Surrogate-model predictions

According to ML-predicted HSE06, Au on Si's site next to C on Si's site in 4H-SiC (P63mc) has a complex binding energy for total charge +1 of 0.52 eV. According to ML-predicted HSE06, a scandium atom occupying a silicon site paired with a carbon interstitial in diamond cubic Si (Fd-3m) has a pair binding energy at total charge -1 of 0.96 eV. At the ML-HSE06 level, substitutional Ga on the Si site directly beside Mg at a site normally held by Si in β-Si3N4 shows a neutral binding energy of 0.53 eV. At the ML-predicted HSE06 level, a complex of As substituting for Hf and B at a Hf site in HfO2 (Pca21) shows a binding energy of the pair in charge state -5 of 0.15 eV. According to ML-HSE06, an O_As substitution beside lanthanum in place of one indium atom in In0.5Ga0.5As, with In and Ga in alternate (001) planes (the real alloy is mostly random) has a complex binding energy, La_In(0) + O_As(+1) → La_In–O_As(+1) of 0.71 eV. According to ML-predicted HSE06, the nearest-neighbour configuration of Cu at an interstitial site and one Be atom in place of a host B atom in BN (F-43m) has a fixed-charge binding energy for Be_B(-1) + Cu_i(+2) → Be_B–Cu_i(+1) of 2.13 eV. According to ML-predicted HSE06, the B_In-In_P complex in zinc-blende InP has a binding energy (positive if they attract) (B_In(0) + In_P(-2) → B_In–In_P(-2)) of 0.73 eV. According to surrogate HSE06, Fe on Ga's site next to Sn on Zn's site in crystalline InGaZnO4, with Ga and Zn ordered in rows has a binding energy (positive if they attract) (Fe_Ga(0) + Sn_Zn(+2) → Fe_Ga–Sn_Zn(+2)) of 0.04 eV. At the ML-predicted HSE06 level, the 1NN complex of the V_Hf defect with the Mg-on-Zr substitution in Hf0.5Zr0.5O2 in hafnia's polar orthorhombic form, with Hf and Zr in alternate (001) planes shows a binding energy (positive if they attract) (between neutral defects) of 1.5 eV. At the ML-predicted HSE06 level, Ta on Ga's site next to Y on Ga's site in hexagonal GaN shows a complex binding energy with E_F at the conduction band's bottom of 0.26 eV. According to surrogate HSE06, N on O's site next to interstitial O in β-Ga2O3 has a reaction energy gain for N_O(+1) + O_i(0) → N_O–O_i(+1) of 1.26 eV. At the ML-HSE06 level, a single Ge vacancy next to the Fe_Ge substitutional defect in zinc-blende SiGe (an ordered alloy) shows a binding energy of the complex formed via Fe_Ge(0) + v_Ge(0) → Fe_Ge–v_Ge(0) of 0.59 eV.